# Neural-network predictions for materials that may not exist (not simulated directly)

At the ML-r2SCAN+rVV10 level, Pm-3m TbMg(100) on I4/mmm Sr2TiO4(001) (remark: this method failed a lab check) shows a work of separation per unit area of 1.82 J/m2. According to ML-r2SCAN+rVV10, Fm-3m Mg2Si(110) on Pnma LaGaO3(001) (remark: this method failed a lab check) has a work of separation per unit area of 1.70 J/m2. At the ML-r2SCAN+rVV10 level, TaN(10-11) (P-62m)/BaO2(001) (remark: this method failed a lab check) shows a work of separation per unit area of 3.82 J/m2. According to ML-r2SCAN+rVV10, Zr(0001)/HfRu(110) (remark: this method failed a lab check) has a work of separation per unit area of 4.24 J/m2. According to ML-r2SCAN+rVV10, Rb2PtC2(10-10)/hexagonal MoTe2(0001) (remark: this method failed a lab check) has a work of separation per unit area of 0.31 J/m2. According to ML-r2SCAN+rVV10, BiFeO3(11-20)/InP(110) (remark: this method failed a lab check) has a work of separation per unit area of 1.27 J/m2. At the ML-r2SCAN+rVV10 level, LiOH(001)/NbRuSb(110), lattice match 2 (remark: this method failed a lab check) shows a work of separation per unit area of 0.62 J/m2. According to ML-r2SCAN+rVV10, Ag2GeS3(110)/MgSe2(100) (remark: this method failed a lab check) has a work of separation per unit area of 0.50 J/m2. At the ML-r2SCAN+rVV10 level, P-3m1 Ba5Nb4O15(0001) on Pnma TiB(001) (remark: this method failed a lab check) shows a work of separation per unit area of 2.14 J/m2. According to ML-r2SCAN+rVV10, F-43m ZnSe(110) on P-4m2 AlYP2(112) [zincblende (110)] (remark: this method failed a lab check) has a work of separation per unit area of 1.20 J/m2. At the ML-r2SCAN+rVV10 level, RuB2(110)/LaOF(001) (remark: this method failed a lab check) shows a work of separation per unit area of 1.11 J/m2. At the ML-r2SCAN+rVV10 level, Cmcm CrB(111) on I-43d Th3Sb4(110) (remark: this method failed a lab check) shows a work of separation per unit area of 2.25 J/m2. At the ML-r2SCAN+rVV10 level, TiH2(112)/Sr(0001), lattice match 2 (remark: this method failed a lab check) shows a work of separation per unit area of 1.37 J/m2. According to ML-r2SCAN+rVV10, PbZrO3(001)/CaZn2As2(0001) (remark: this method failed a lab check) has a work of separation per unit area of 1.06 J/m2. According to ML-r2SCAN+rVV10, AgAlSe2(101)/LuNbO4(110) (remark: this method failed a lab check) has a work of separation per unit area of 1.07 J/m2. At the ML-r2SCAN+rVV10 level, Nb4O5(100)/Cu3Au(100) (remark: this method failed a lab check) shows a work of separation per unit area of 3.15 J/m2. At the ML-r2SCAN+rVV10 level, P-3m1 Ge2As2Te5(0001) on I41md TaAs(001) (remark: this method failed a lab check) shows a work of separation per unit area of 2.52 J/m2. According to ML-r2SCAN+rVV10, Na(110)/SrS(100), lattice match 2 (remark: this method failed a lab check) has a work of separation per unit area of 0.33 J/m2. According to ML-r2SCAN+rVV10, P4/mmm TiAl(110) on R-3m Bi2Se3(0001) (remark: this method failed a lab check) has a work of separation per unit area of 1.63 J/m2. At the ML-r2SCAN+rVV10 level, Fe(110)/Ge2Sb2Te5(0001) (remark: this method failed a lab check) shows a work of separation per unit area of 1.68 J/m2. At the ML-r2SCAN+rVV10 level, Co2B(101)/Ba3SiO5(001) (remark: this method failed a lab check) shows a work of separation per unit area of 1.35 J/m2. According to ML-r2SCAN+rVV10, CoB(210)/Bi2MgO6(101), lattice match 2 (remark: this method failed a lab check) has a work of separation per unit area of 3.85 J/m2. At the ML-r2SCAN+rVV10 level, GeSb2Te4(0001)/Au(111) (remark: this method failed a lab check) shows a work of separation per unit area of 0.88 J/m2. According to ML-r2SCAN+rVV10, YPO4(100)/Au2O3(010) (remark: this method failed a lab check) has a work of separation per unit area of 1.43 J/m2.